Throughout this document, values are a machine-learned model's estimates of what the named functional would produce, not calculations or measurements. Some random noise has been added.

Using ML-hybrid DFT (HSE06), we find that the binding energy (positive if they attract) (between neutral defects) for a fluorine dopant on a germanium site paired with an arsenic dopant on a germanium site in zincblende Si0.5Ge0.5 (ordered mixed crystal) is 0.45 eV.
Applied to S on the Si sublattice at the interface of TiPdGe on Si(001) (remark: an idealized interface), ML-DFT (r2SCAN) gives the segregation energy (minimum dopant energy over interface sites minus its energy within the semiconductor) as -2.4 eV.
Turning to Nb at the Ge position paired with Nb at the Si position in zinc-blende Si0.5Ge0.5 (atomically ordered alloy), the ML-hybrid DFT (HSE06) E_b for neutral pair from neutral constituents (isolated defects minus complex) amounts to 1.5 eV.
The table lists the ML-DFT (r2SCAN) interface segregation energy (lowest-energy interface site minus semiconductor bulk site) for In occupying one Si site in the interfacial region of PtGe (MnP type)/Si(001) (remark: an idealized interface) as about -1.2 eV.
For the binding energy (positive if they attract) (between neutral defects) for the antimony–tungsten complex (Sb_O–W_Al) in rhombohedral AlLaO₃, the ML-hybrid DFT (HSE06) value is 0.60 eV.
The ML-DFT (r2SCAN) functional places the energy of segregation (dopant at the optimal interface site minus dopant in the semiconductor) for the a-Ta₀.₇Ga₀.₃O₂.₂/Si(001) interface with a single Ti interstitial (remark: an idealized interface; a learned potential made the glass) at about -2.9 eV.
According to ML-DFT (r2SCAN), the interfacial segregation energy (energy at the preferred interface site, taking the semiconductor interior as zero) for one S atom in an interstitial position in the interfacial region of Ca₅Ge₃/SiGe(110) (remark: an idealized interface) equals about -3.6 eV.
